# Surrogate-model predictions for real and hypothetical materials (not calculations)

Task: estimate the ML-DFT (r2SCAN) result for a neutral calcium vacancy in AuCa3 [Pm-3n] (Ca-rich regime).
Answer: E_form 1.0 eV

Task: estimate the ML-DFT (r2SCAN) result for a neutral N vacancy in Sc2Nb5N5 [P-1] (N-rich).
Answer: E_form 3.3 eV

Q: What does ML-hybrid DFT (HSE06) give for a neutral Te vacancy in Rb2AgVTe4 [Fddd] (Te-rich)?
A: The E_form is 2.2 eV.

Q: What does ML-r²SCAN+rVV10 give for a neutral sulfur vacancy in AlCuSSe [Pmm2] (S-rich regime)?
A: The E_form is 3.4 eV.

Task: estimate the ML-DFT (r2SCAN) result for a neutral vanadium vacancy in Ca2Pd2SrV7 [R-3m] (V-rich regime).
Answer: E_form 1.3 eV

Task: estimate the ML-DFT (r2SCAN) result for a neutral silver vacancy in AgIn3 [Pnma] (Ag-rich regime).
Answer: E_form 0.3 eV

Task: estimate the ML-DFT (r2SCAN) result for a neutral nickel vacancy in CNi3Zn [Pm-3m] (Ni-rich regime).
Answer: E_form 0.7 eV

Task: estimate the ML-DFT (r2SCAN) result for a neutral strontium vacancy in Pt2SiSr2 [C2/c] (Sr-rich regime).
Answer: E_form 1.9 eV

Q: What does ML-DFT (r2SCAN) give for a neutral oxygen vacancy in HfNi2O6Ti [Fm-3m] (O-rich regime)?
A: The E_form is 5.2 eV.

Task: estimate the ML-DFT (r2SCAN) result for a neutral Pt vacancy in BaPt2Si2 [Cmcm] (Pt-rich).
Answer: E_form 2.5 eV

Q: What does ML-r²SCAN+rVV10 give for a neutral S vacancy in Ba3SnTeS4 [P2/m] (S-rich)?
A: The E_form is 1.5 eV.

Q: What does ML-DFT (r2SCAN) give for a neutral strontium vacancy in O12Rh3Sr5 [P-62m] (Sr-rich regime)?
A: The E_form is 7.5 eV.

Task: estimate the ML-DFT (r2SCAN) result for a neutral Ge vacancy in Ti4CoGe [P4/mcc] (Ge-rich).
Answer: E_form 2.9 eV

Q: What does ML-DFT (r2SCAN) give for a neutral gold vacancy in AuZn [Pm-3m] (Au-rich regime)?
A: The E_form is 0.4 eV.

Task: estimate the ML-DFT (r2SCAN) result for a neutral nitrogen vacancy in La3N10Nb5Zr2 [Pm] (N-rich regime).
Answer: E_form 2.8 eV

Task: estimate the ML-DFT (r2SCAN) result for a neutral Sr vacancy in Sr2CdO3 [Pnma] (Sr-rich).
Answer: E_form 8.1 eV

Task: estimate the ML-r²SCAN+rVV10 result for a neutral sulfur vacancy in BiInP2S6 [R3] (S-rich regime).
Answer: E_form 1.4 eV

Task: estimate the ML-DFT (r2SCAN) result for a neutral cobalt vacancy in CoMn [Pm-3m] (Co-rich regime).
Answer: E_form 2.3 eV

Q: What does ML-r²SCAN+rVV10 give for a neutral chlorine vacancy in Cl6InLiTh [P-31c] (Cl-rich regime)?
A: The E_form is 4.4 eV.

Task: estimate the ML-DFT (r2SCAN) result for a neutral molybdenum vacancy in Mo3Sn [P63/mmc] (Mo-rich regime).
Answer: E_form 1.2 eV

Q: What does ML-DFT (r2SCAN) give for a neutral N vacancy in SiPb2N3 [P-6] (N-rich)?
A: The E_form is 0.6 eV.

Task: estimate the ML-r²SCAN+U result for a neutral Cu vacancy in LiCu2O2 [Pnma] (Cu-rich).
Answer: E_form 1.0 eV

Task: estimate the ML-DFT (r2SCAN) result for a neutral yttrium vacancy in CuInY [P-62m] (Y-rich regime).
Answer: E_form 3.1 eV

Q: What does ML-r²SCAN+rVV10 give for a neutral aluminum vacancy in ordered In0.25Al0.75Sb [P-43m] (Al-rich regime)?
A: The E_form is 3.0 eV.